At the ML-DFT-r2SCAN level, CaSbLaO₄ in Pc shows a clamped-ion permittivity ε_∞ computed with the r2SCAN functional of 4.34.
According to ML-r2SCAN+rVV10 with HSE06 band edges, fluorine on the tellurium site in ordered GeTe₀.₅S₁.₅ in Cm (remark: further charges may be stable) has a trap level E_t − E_v (+1/0) of 0.85 eV.
At the ML-r2SCAN+rVV10 level, the Ca₄Sb₂Te(101) surface in I4/mmm (from the bulk band edges) shows an ionization potential (IP) of 3.09 eV.
At the ML-DFT-r2SCAN level, the 4H-SiC(0001)–Hf₃Rh₅ interface shows an interface energy of 1.57 J/m².
At the ML-r2SCAN+rVV10 level, BaPr₄Cu₄ in Immm shows a ΔE_f of -0.04 eV atom⁻¹.
At the ML-r2SCAN+rVV10 level, CrIr₂O₇ in C222₁ shows a predicted bandgap energy of 0.00 eV.
At the ML-r2SCAN+U+rVV10 level, RuIrO₅ in R3m shows a ΔE_f of -0.80 eV atom⁻¹.
At the ML-DFT-PBEsol level, Mg₆Cr₇ in R3̄m shows an incompressibility of 88 GPa.
At the ML-r2SCAN+rVV10 level, amorphous silicon aluminum boron phosphorus oxide (Al/(Si+Al+B+P) = 0.14, B/(Si+Al+B+P) = 0.11, P/(Si+Al+B+P) = 0.05) (remark: a learned potential made the glass) shows a density (d) of 2.22 g/cm^3.
At the ML-DFT-HSE06 level, Rb3GaO(O2)2 in P-1 shows a predicted bandgap energy of 4.43 eV.
According to ML-HSE06 + spin-orbit coupling, the InAsP (P fraction 0.5625)/InAs heterojunction, coherently strained to (110)-oriented CdS₀.₆₈₇₅Se₀.₃₁₂₅ (remark: this method failed a lab check) has a valence band lineup (InAs₀.₄₃₇₅P₀.₅₆₂₅ measured from InAs) of -0.33 eV.
According to ML-r2SCAN+rVV10, amorphous Bi-Ge-As-Sb (30 at.% Ge, 14 at.% As and 7 at.% Sb, balance Bi) (remark: a learned potential made the glass) has a density (d) of 6.88 g/cm^3.
At the ML-r2SCAN+rVV10 level, the BSe(112̄0) surface in R3m (from the bulk band edges) shows an ionization potential (IP) of 5.33 eV.
According to ML-DFT-r2SCAN, the ZrTiPt₂Sn₂(121) surface in Pm has an ionization potential (IP) of 4.24 eV.
At the ML-DFT-r2SCAN level, RbCr₃S₃ in P6₃/m shows a hole effective mass of 9.5 m0.
At the ML-r2SCAN with HSE06 band edges level, the β-Ga₂O₃(001)–Hf₂Ga₃ interface (remark: this method failed a lab check) shows an n-type Schottky barrier height of 0.02 eV.